{"compound": "PbUV2O9", "space_group": "P21/c", "system": "(30-2) surface plane", "method": "ML-r2SCAN meta-GGA", "surface energy [J/m2]": 0.4}
{"compound": "La2SnO4", "space_group": "I4/mmm", "system": "(110) surface plane", "method": "ML-r2SCAN meta-GGA", "surface energy [J/m2]": 0.4}
{"compound": "YRhIn", "space_group": "P-62m", "system": "(11-20) surface", "method": "ML-r2SCAN meta-GGA", "surface energy [J/m2]": 1.3}
{"compound": "MgO (magnesium oxide)", "space_group": "P-3m1", "system": "(10-12) surface plane", "method": "ML-r2SCAN meta-GGA", "surface energy [J/m2]": 1.6}
{"compound": "Ga2PoSe4", "space_group": "I4/m", "system": "(001) surface plane", "method": "ML-r2SCAN meta-GGA", "surface energy [J/m2]": 0.3}
{"compound": "CoZn2In", "space_group": "P21/c", "system": "(010) surface plane", "method": "ML-r2SCAN meta-GGA", "surface energy [J/m2]": 1.0}
{"compound": "CsLi2Sb", "space_group": "Pmmn", "system": "(110) surface plane", "method": "ML-r2SCAN meta-GGA", "surface energy [J/m2]": 0.3}
{"compound": "Mg6Pd5As", "space_group": "P-62m", "system": "(10-11) surface plane", "method": "ML-r2SCAN meta-GGA", "surface energy [J/m2]": 1.1}
{"compound": "Ca3Al2Si3O12", "space_group": "Ia-3d", "system": "(100) surface", "method": "ML-r2SCAN meta-GGA", "surface energy [J/m2]": 1.8}
{"compound": "HSr2MgSe2O9", "space_group": "P4/mmm", "system": "(101) surface", "method": "ML-r2SCAN meta-GGA", "surface energy [J/m2]": 0.5}
{"compound": "Tl2SnO3", "space_group": "Pnma", "system": "(001) surface", "method": "ML-r2SCAN+rVV10", "surface energy [J/m2]": 0.4}
{"compound": "Mg4Ti3Sn3O16", "space_group": "P1", "system": "(011) surface plane", "method": "ML-r2SCAN meta-GGA", "surface energy [J/m2]": 1.3}
{"compound": "Pd2PtIn", "space_group": "Pmmn", "system": "(001) surface", "method": "ML-r2SCAN meta-GGA", "surface energy [J/m2]": 1.3}
{"compound": "Ta2Ti3", "space_group": "I4/mmm", "system": "(112) surface plane", "method": "ML-r2SCAN+rVV10", "surface energy [J/m2]": 2.5}
{"compound": "Be5Se4Po", "space_group": "Cmc21", "system": "(010) surface plane", "method": "ML-r2SCAN meta-GGA", "surface energy [J/m2]": 0.4}
{"compound": "Zn5Ni", "space_group": "Cmmm", "system": "(001) surface", "method": "ML-r2SCAN meta-GGA", "surface energy [J/m2]": 1.1}